Estimates, from a fitted model

# ML-estimated enthalpy of formation [eV/atom]; ML-estimated volume per atom [Å³]; ML-estimated polycrystalline bulk modulus [GPa]; ML-estimated tensile modulus [GPa]
molybdenum iodide (Mo1.5I0.5) = 0.09, 18.53, 124, 130
TmBr3 = -2.16, 33.7, 17.3, 23
intermetallic HfSn3 = -0.32, 23.2, 84, 90
intermetallic Zn12Pd7 = -0.49, 14.45, 128, 130
LiRb3ScAuCl10 = -1.86, 27.2, 16.9, 22
rubidium mercury chloride (Rb4HgCl6) = -1.85, 32.2, 14.6, 17
copper cobalt sulfide (CuCoS2) = -0.46, 16.05, 98, 90
potassium lithium nitride (K9Li6N5) = -0.12, 24.0, 21.8, 24
Ti6N5O = -1.95, 9.73, 277, 410
Zr1.03S0.8Se1.2 = -1.62, 24.1, 37.0, 60
aluminum vanadium germanide (AlV2Ge) = -0.33, 14.43, 143, 200
CeH4I4NO13 = -0.92, 14.04, 27.5, 35
cesium erbium fluoride (CsErF4) = -3.96, 18.44, 42.0, 49
P3S = -0.16, 21.4, 18.7, 33
La2Ga2CuF14 = -3.38, 13.12, 58, 75
Mg3BiI6O3F9 = -1.90, 20.0, 31.6, 42
Mn4Ga11 = -0.16, 15.24, 89, 140
tetragonal lithium technetium oxide (LiTcO4) [I4_1/a] = -1.70, 12.84, 31.4, 43
rubidium sodium lutetium chloride (Rb2NaLuCl6) = -2.44, 29.1, 21.9, 29
rubidium aluminum rhenium fluoride (Rb2Al3ReF15) = -3.36, 13.65, 36.3, 61
intermetallic Mn2NiGa = -0.24, 13.07, 118, 150
C6Br6 = 0.10, 21.3, 12.1, 16
intermetallic Ga4W3 = -0.04, 15.43, 184, 220
triclinic Er2Ge4SO14 [P-1] = -2.38, 13.00, 100, 110